Machine-learning estimates, not calculations

At the surrogate r2SCAN+rVV10 level, a TbHg(111) (Pm-3m)/TiRe(100) (Pm-3m) junction shows a W_sep of 3.6 J m⁻².

At the surrogate r2SCAN+rVV10 level, a zirconium trisulfide (001) (P2_1/m)/cuprous oxide (110) (Pn-3m) junction shows a W_sep of 0.8 J m⁻².

According to surrogate r2SCAN+rVV10, P4/mbm Nb3B2(111) on I-42d MgSiAs2(110) (remark: this method failed a lab check: work of separation) has a W_sep of 2.9 J m⁻².

At the surrogate r2SCAN+rVV10 level, a hafnium diboride (0001) (P6/mmm)/molybdenum disilicide (001) (I4/mmm) junction shows a W_sep of 4.8 J m⁻².

At the surrogate r2SCAN+rVV10 level, a SrTl(100) (Pm-3m)/AlInP2(001) (P-4m2) [zincblende (100)] junction (remark: this method failed a lab check: work of separation) shows a W_sep of 1.7 J m⁻².

According to surrogate r2SCAN+rVV10, Im-3m Fe(100) on Imma Zn2SnO4(101) [spinel (111)] (remark: this method failed a lab check: work of separation) has a W_sep of 1.6 J m⁻².

At the surrogate r2SCAN+rVV10 level, a V2B3(010) (Cmcm)/sodium iodide (100) (Fm-3m) junction (remark: this method failed a lab check: work of separation) shows a W_sep of 0.6 J m⁻².

According to surrogate r2SCAN+rVV10, a ScPd3(110) (Pm-3m)/niobium phosphide (001) (I4_1md) junction has a W_sep of 3.9 J m⁻².

At the surrogate r2SCAN+rVV10 level, a sodium(110) (Im-3m)/potassium(111) (Im-3m) junction shows a W_sep of 0.3 J m⁻².

According to surrogate r2SCAN+rVV10, a ThNiSn(110) (F-43m)/tricalcium tungstate (10-1) (P2_1/c) junction has a W_sep of 1.6 J m⁻².

At the surrogate r2SCAN+rVV10 level, an YGe(010) (Cmcm)/HfPdSn(110) (F-43m) junction (remark: this method failed a lab check: work of separation) shows a W_sep of 2.4 J m⁻².

According to surrogate r2SCAN+rVV10, a Cu3Au(110) (Pm-3m)/rubidium bromide (100) (Fm-3m) junction (remark: this method failed a lab check: work of separation) has a W_sep of 0.4 J m⁻².

At the surrogate r2SCAN+rVV10 level, P63/mmc Tc(10-10) on Pnma Sr2Sn(001) (remark: this method failed a lab check: work of separation) shows a W_sep of 2 J m⁻².

At the surrogate r2SCAN+rVV10 level, a niobium-tin(100) (Pm-3n)/gallium phosphide (110) (F-43m) junction (remark: this method failed a lab check: work of separation) shows a W_sep of 2.4 J m⁻².

At the surrogate r2SCAN+rVV10 level, Pm-3m ScPt3(100) on Fm-3m Fe3Al(100) shows a W_sep of 5.2 J m⁻².

According to surrogate r2SCAN+rVV10, an AlTi4N3(0001) (P6_3/mmc)/YPt2(110) (Fd-3m) junction has a W_sep of 4.4 J m⁻².

At the surrogate r2SCAN+rVV10 level, a germanium telluride (110) (Fm-3m)/indium nitride (11-20) (P6_3mc) junction shows a W_sep of 1.1 J m⁻².